# Predictions of a model fitted to DFT for real and hypothetical materials

compound & theory & remark & average coordination number Z \\
\hline
a-S35Sb23Se24Te18 & ML-r2SCAN+rVV10 & a learned potential made the glass & 2.4 \\
a-Mg0.2Se0.8 & ML-r2SCAN+rVV10 & a learned potential made the glass & 2.9 \\
a-Hf32O21Sb6Te41 & ML-r2SCAN+rVV10 & a learned potential made the glass & 5.1 \\
amorphous In18Te82 & ML-r2SCAN+rVV10 & a learned potential made the glass & 2.8 \\
a-Co57H43 (1.951 g/cc) & ML-r2SCAN+rVV10 & a learned potential made the glass; the potential biases the coordination & 8.3 \\
Fe61Mo30Zr9 metallic glass & ML-r2SCAN meta-GGA & a learned potential made the glass & 12.7 \\
amorphous Ni46W28B13P13 & ML-r2SCAN meta-GGA & a learned potential made the glass & 11.6 \\
B6Fe69Ni20Si5 metallic glass & ML-r2SCAN meta-GGA & a learned potential made the glass & 12.4 \\